Approximate values: calculated results with some random noise added.

We report the approximate r²SCAN+rVV10 with HSE06 band edges valence offset (film less substrate) for the orthorhombic SrBi2Ta2O9(100)/cubic AlP(100) interface as about -2.17 eV.
Within approximate r²SCAN, the upper bound on the migration barrier (in all three dimensions) for diffusion of interstitial silver in zinc(II) oxide (ZnO) (+1 charge state) comes to 0.03 eV.
System: InP/In0.6875Al0.3125As0.1875P0.8125 on InP(001); functional: approximate HSE06 with spin–orbit coupling; electron barrier from the first layer into the second: 0.18 eV.
Note that the approximate r²SCAN migration barrier (in all three dimensions) for diffusion of interstitial carbon in gallium(III) arsenide (GaAs) (neutral, unpaired electrons: 2) (remark: The search reached its limit of time before it had tried every likely hop, so a lower path is likelier than usual; If the spin changes on the way, to 0 unpaired electrons, the barrier in r2SCAN could be as low as 0.86 eV; If the spin changes on the way, to 0 unpaired electrons, the barrier in HSE06 could be as low as 0.87 eV) is about 1.42 eV.
The approximate r²SCAN+rVV10 functional places the work of separation for orthorhombic Sr2Sn(001) on tetragonal Ba2TiSi2O8(100) at 1.17 J/m².
The entry for Te on As's site next to a vacancy of Al in zinc-blende AlAs (F-43m) records the approximate r²SCAN lowest energy found relative to the nearest pair (charge -2, 4.71 Å apart) as 0.67 eV.
With exchange and correlation described by approximate r²SCAN, the free energy of segregation to grain boundaries for Nb in Ag at 450 K is -0.13 eV.
For a defect pair of fluorine replacing oxygen and nitrogen replacing oxygen (F_{O}–N_{O}) in monoclinic zirconium oxide (remark: F_O–N_O(+5) may not be converged), we find the approximate HSE transition level above valence band (+5/+3) to be about 0.93 eV.
For substitutional B on Ge site 6 (7 Ti and 1 Ge neighbors) in the film of the amorphous Ti0.50Ge0.50/Ge contact (sample 1), approximate r²SCAN (VASP, relaxed) gives the segregation energy from the bulk as -0.1 eV.
Based on approximate r²SCAN, the segregation energy (from the interior of Ge) for S substituting for Ge or Si at the Ge/Si(001) heterointerface (2D concentration of 1.69×10¹⁴ atoms per cm²) is estimated at -0.1 eV.
System: diffusion of the Zn_{Nb}-V_{Nb} complex in niobium metal (Nb); functional: approximate r²SCAN; activation energy of diffusion: 3.4 eV.
Density functional theory with approximate r²SCAN with HSE06 band edges puts the hole barrier for a La contact to AlSb(110) (remark: this method failed a lab check: a barrier's change between two contacts on one III–V crystal; this method failed a lab check: a barrier's change between two nitrides or other such compounds on Si or Ge) at 1.54 eV.
For the electron barrier from the first layer into the second of the AlAs/GaAs1−xSbx (x = 0.1875) heterojunction, coherently strained to (001)-oriented In0.5Al0.5P, approximate HSE06 with spin–orbit coupling yields 0.06 eV.
Q: What is the approximate r²SCAN+rVV10 unrelaxed work of separation for monolayer GeSe on VTe2? A: 0.13 J/m².
This section concerns the PbSnO3/CaxPb1−xHfO3 (x = 0.5) heterojunction, coherently strained to (001)-oriented PbSnO3, whose hole barrier from the first layer into the second in approximate dielectric-dependent hybrid with spin–orbit coupling is about -0.40 eV.
